Estimated by a model fitted to DFT

| Compound | Theory | Remark | Work of separation [J/m²] |
|---|---|---|---|
| film of PdHg(101) on Ba3P4(010) | ML-estimated r2SCAN+rVV10 | this method failed a lab check: work of separation | 1.1 |
| film of RbDyO2(10-14) on Gd2Sn2O7(110) | ML-estimated r2SCAN+rVV10 | - | 1.1 |
| P-3m1 PtSe2(0001) on Pm-3m Ni3Si(111) | ML-estimated r2SCAN+rVV10 | - | 1.4 |
| film of Nb2AlC(0001) on Pd4S(110) | ML-estimated r2SCAN+rVV10 | - | 5 |
| P63/mmc AlTi4N3(0001) on Pnnm CuSe2(001) | ML-estimated r2SCAN+rVV10 | - | 4.2 |
| I4/mmm TiAl3(112) on Fd-3m Ca2Ta2O7(100) | ML-estimated r2SCAN+rVV10 | this method failed a lab check: work of separation | 1.1 |
| film of TiGa3(001) on HoHg(110) | ML-estimated r2SCAN+rVV10 | - | 2.4 |
| film of Co2Al9(101) on RbDyO2(0001) | ML-estimated r2SCAN+rVV10 | this method failed a lab check: work of separation | 0.4 |